These calculated values have been blurred a little, so none is exact

Crystal & Space group & System & Theory & Remark & Result \\
\hline
monoclinic HfO2 & P21/c & C on O's site next to N on O's site & approximate HSE06 & C_O–N_O(+7) may not be converged; the host may rearrange around C_O(+6); C_O(+6) may not be converged; the host may rearrange around N_O(+6); N_O(+6) may not be converged; a level of C_O–N_O may be missing & complex binding energy (positive means attraction) for Fermi level at the host's own trapped hole's level -4.2 eV \\
4H-SiC & - & pair made of a vanadium-for-silicon substitution and a vacancy on the silicon sublattice & approximate HSE06 & vanadium_Si–v_Si(+1) can rearrange into a lower defect; vanadium_Si–v_Si can rearrange into a lower defect; v_Si can rearrange into a lower defect & complex binding energy (positive means attraction) for (vanadium$_{\mathrm{Si}}$–V$_{\mathrm{Si}}$)$^{•}$ formed from vanadium$_{\mathrm{Si}}^{•}$ + V$_{\mathrm{Si}}^{×}$ -0.16 eV \\
wurtzite GaN & - & (F$_{\mathrm{N}}$–P$_{\mathrm{N}}$) defect complex & approximate HSE06 & - & complex binding energy (positive means attraction) for (F$_{\mathrm{N}}$–P$_{\mathrm{N}}$)$^{••}$ formed from F$_{\mathrm{N}}^{••}$ + P$_{\mathrm{N}}^{×}$ 0.08 eV \\
diamond cubic Si & Fd-3m & (Te$_{\mathrm{Si}}$–N$_{\mathrm{i}}$) defect complex & approximate HSE06 & - & complex binding energy (positive means attraction) for neutral pair from neutral constituents 1.83 eV \\